Rough figures, taken from calculations and perturbed at random.

The approximate r2SCAN with HSE06 band edges prediction for the n-SBH of LaPd5 on Si(110) (remark: this method failed its lab check) is about 0.42 eV.
The predicted conduction-band edge of GeAsSe above that of TeO3 for orthorhombic GeAsSe (001) on top of β-TeO3 (01-12), using approximate r2SCAN+rVV10 with HSE06 band edges, is about 0.6 eV.
[approximate r2SCAN with HSE06 band edges] The p-SBH for Ni3Si on 3C-SiC(110) (remark: this method failed its lab check) is about 1.34 eV.
Method: approximate DFT-r2SCAN; property: segregation energy per defect; structure: the Σ19(116) Mo GB (variant 2) with V_Mo (loose site) + V_Mo (tight site); value: about -3.21 eV.
The short answer is that the approximate DFT-HSE06 binding energy for neutral pair from neutral constituents (> 0 is attractive) for a hydrogen interstitial adjacent to a hydrogen interstitial in zinc-blende SiGe (chemically ordered alloy) is 2.4 eV.
